Surrogate-model predictions for real and hypothetical materials

[ML-r²SCAN] tetragonal Fe1 Ni4 S3 in P42/n, no. 86: formation energy per atom = -0.4 eV/atom
[ML-r²SCAN] orthorhombic Cu3 Hf1 Nb2 Rh3 Zr13 in Cmmm, no. 65: bulk modulus = 126 GPa
[ML-HSE06] CsNa5Mg6F18 in C2/m: predicted Eg = 8.9 eV
[ML-r²SCAN+rVV10] tetragonal Ag1 Al1 Hg2 Se4(101) surface in I-4, no. 82: surface formation energy = 0.4 J/m^2
[ML-r²SCAN] tetragonal Al1 Pb2 Ti5 in I4/mcm, no. 140: formation energy per atom = -0.2 eV/atom
[ML-r²SCAN+rVV10 with HSE06 band edges] BeO(10−10) (wurtzite type)/CuPd(110) interface: Schottky barrier height for electrons = 5.6 eV
[ML-r²SCAN on a learned potential's paths] tetragonal Cu2 La1 O4 in I41/a, no. 88, lanthanum vacancy migration, ion charge: 2, path: the easiest: migration barrier = 2.5 eV
[ML-r²SCAN+U and HSE06] triclinic Ag1 Co1 Mn3 O11 P2 in P-1, no. 2: low-frequency dielectric constant = 11
[ML-r²SCAN with HSE06 band edges] tetragonal ordered Sn0.5Ge0.5O2 in I41md, no. 109, oxygen-site nitrogen (remark: further charges may be stable): (+1/0) level relative to the valence band maximum = 0.2 eV
[ML-HSE06] cubic Ac5 Sc4 Sn1 Te10 in F-43m, no. 216: predicted Eg = 0.0 eV
[ML-r²SCAN] tetragonal Sr5 Ti1 Zn2 in I4/mcm, no. 140: predicted Eg = 0.0 eV
[ML-r²SCAN] hexagonal Ag in P63/mmc, no. 194, single platinum impurity atom: solution energy relative to the elemental solute = 0.0 eV
[ML-r²SCAN with HSE06 band edges] orthorhombic ordered Ga0.2Al0.8P in Imm2, no. 44, gallium-site manganese (remark: further charges may be stable): (0/-1) level relative to the valence band maximum = 0.8 eV
[ML-r²SCAN] tetragonal Ag2 Al2 S12 Sc2 Sn3 in P4322, no. 95, temperature: 300: isotopically pure average lattice thermal conductivity at 300 K (r2SCAN, BTE) = 1.1 W/(m·K)
[ML-r²SCAN with HSE06's shift] GeAsS glass (atomic ratio Ge:As:S = 14:38:48) (remark: a learned potential made the glass; this method failed a lab check): predicted Eg (Tauc) = 1.7 eV
[ML-r²SCAN] Tl4Sr8PdNb10WO40 in P4/m, (110) surface: valence band maximum below the vacuum level = 5.1 eV
[ML-HSE06 + SOC] Hg0.25Mg0.75S0.6875Te0.3125/InAs heterojunction on InP(001) (remark: this method failed a lab check): valence-band offset (Hg0.25Mg0.75S0.6875Te0.3125 minus InAs) = -0.9 eV
[ML-r²SCAN] HfCd on amorphous HfO2 (remark: a learned potential made the glass): work per unit area to separate the interface without relaxation = 1.9 J/m^2
[ML-HSE06] tetragonal Nb2 Pt1 Ru1 Sn2 in I-42d, no. 122: predicted Eg = 1.1 eV
[ML-r²SCAN+rVV10] MgI2(0001) [P-3m1]/Ba2TiSi2O8(110) [P4bm] interface, lattice match 2 (remark: this method failed a lab check): work of separation W_sep = 0.2 J/m^2
[ML-r²SCAN+U] monoclinic B2 Ba2 S6 Zn1 in C2/m, no. 12, 300 K: isotopically pure lattice thermal conductivity = 0.9 W/(m·K)
[ML-r²SCAN] tetragonal Nb1 Pt5 Ti4(211) surface in P4/mmm, no. 123: surface formation energy = 2.2 J/m^2
[ML-r²SCAN] tetragonal Be1 Cu2 Mg1 S4 in I-42m, no. 121, single Mg ↔ Cu site swap, charge: 0: close anti-site pair energy = 0.0 eV
[ML-r²SCAN+rVV10 with HSE06 band edges] Nd2O3(01-11) [P-3m1]/BaTiO3(110) [P4mm] interface (remark: 4f levels left out): valence-band offset (Nd2O3 minus BaTiO3) = 0.4 eV
[ML-r²SCAN+rVV10] LaAg2Te3 in C2/m, (10-1) surface: electron work function = 5.2 eV
[ML-r²SCAN] OsB2/diamond(100): energy per unit interface area = 4.2 J/m^2
[ML-r²SCAN+U] tetragonal Mg7 Mn1 Mo16 O32 in I-42m, no. 121: shear modulus G = 44 GPa
[ML-r²SCAN] Lu4Ta3Cd8SbO24 in R3, at 300 K: isotopically pure lattice thermal conductivity = 2.7 W/(m·K)
[ML-r²SCAN] Ta(Re) alloy at 600 K: free energy of solute segregation to grain boundaries = -0.1 eV
[ML-r²SCAN] monoclinic Ba2 La1 O6 Tl1 in C2/m, no. 12 (remark: without LO-TO splitting): highest-frequency Γ mode without LO–TO splitting = 659 cm⁻¹
[ML-r²SCAN] orthorhombic Si5 Sn2 Tb1 in Immm, no. 71: Drude plasma energy ħΩ_p = 4.9 eV
[ML-r²SCAN] tetragonal Ba1 Fe2 Ge1 Se6 in P4/ncc, no. 130: formation energy per atom = -0.8 eV/atom